A fitted model's guesses for possibly hypothetical materials:

crystal  method  remark  static dielectric constant
amorphous Zr77Li23 oxide  ML-DFT (r2SCAN)  a learned potential made the glass  21.7
amorphous Sn<sub>0.81</sub>Hf<sub>0.19</sub>O<sub>2</sub>  ML-DFT (r2SCAN)  a learned potential made the glass  15.3
amorphous Hf<sub>0.46</sub>Al<sub>0.43</sub>Si<sub>0.11</sub>O<sub>1.785</sub>  ML-DFT (r2SCAN)  a learned potential made the glass  12.7
amorphous Al47Si44Ni9 oxide  ML-DFT (r2SCAN)  a learned potential made the glass  6.15